# Predictions of a model fitted to DFT for known or invented materials (not first-principles results)

[ML-r2SCAN+rVV10] C₁₈H₃₀S₂₄Mg₃ (No. 5): valence-band hole effective mass = 5.3 mₑ
[ML-r²SCAN] Ra₂(BO₃)Cl (No. 8): valence-band hole effective mass = 3.7 mₑ
[ML-r²SCAN] ZnF₂ (No. 152): valence-band hole effective mass = 5.9 mₑ
[ML-r²SCAN] K₃AgCr₂O₈ (No. 164): valence-band hole effective mass = 9.9 mₑ